Surrogate-model predictions

[ML-HSE06] polar orthorhombic HfO2, interstitial Na beside a Mn_i interstitial (remark: shallow levels aren't counted): energy of the +5/+4 transition above the valence band top = 1.33 eV